This document contains no calculations or measurements, only machine-learned estimates of what each named method would give. Some random noise has been added.

If ML-estimated r²SCAN is used for the copper(111)/Ta-terminated ditantalum nitride (0001) boundary decorated with oxygen at 11.0 atoms per nm² (remark: not checked against measurements), the resulting relaxed film-substrate work of separation is 0.3 J m-2.
For a system consisting of the boron-boron pair (B_i–B_Y) in cubic Y2O3, the ML-estimated HSE06 binding energy (positive if they attract) (between neutral defects) is 3.5 eV.
Applied to the Pd$_{Y}$–Te$_{O}$ complex in cubic Y$_{2}$O$_{3}$ (Ia-3), ML-estimated HSE06 gives the association energy (> 0 is attractive) for neutral defects as about 2.6 eV.
Our ML-estimated r2SCAN+rVV10 estimate of the relaxed adhesion energy (work per area to split the interface, minimized over which surface keeps the impurity) for indium(101) on lanthanum oxyorthosilicate (-101) with fluorine at 1.36 monolayer coverage where the two meet (remark: this method failed a lab check: a work of adhesion's change between two substrates) is 1.1 J m-2.
The short answer is that the ML-estimated r²SCAN best-site segregation energy (interface minus semiconductor interior) for zinc substituting for Si at an interface site in the a-TaYO4/silicon(100) stack (remark: an idealized interface; a learned potential made the glass) is about -0.3 eV.
The value we adopt for the ML-estimated r2SCAN+rVV10 relaxed separation work of the copper(111)/cuprous oxide (111) stack with carbon at an areal density of 7.5 nm^-2 between the layers (remark: this method failed a lab check: a work of adhesion's change between two substrates) is about 1.18 J m-2.
Turning to H on Si's site next to Ru on Ge's site in zinc-blende SiGe (F-43m, an ordered alloy), the ML-estimated HSE06 complex binding energy (energy cost of separating the pair) for neutral pair from neutral constituents amounts to 1.63 eV.
The ML-estimated r²SCAN dopant segregation energy for substitutional germanium at the boundary between silicon(110) and a film of ScGa3 (remark: an idealized interface) is -0.44 eV.
The table lists the ML-estimated HSE06 complex binding energy for neutral defects (positive if bound) for the ($\mathrm{Ni_{In}}$ + $\mathrm{Zr_{i}}$) complex in cubic indium(III) oxide as about 3.4 eV.
Property: work of adhesion (energy per area to part the interface into relaxed surfaces, leaving the impurity where the energy is lower); system: nickel monoaluminide (110)/dinickel silicide (210) with 11.3 atoms of oxygen per square nanometre between film and substrate (remark: not checked against measurements); ML-estimated r²SCAN value: about 0.5 J m-2.
For reference, the ML-estimated HSE06 association energy for neutral pair from neutral constituents (energy released on pairing) for the bismuth-hafnium pair (Bi_S–Hf_i) in tungstenite (tungsten disulfide) (P63/mmc, #194) is 0.7 eV.
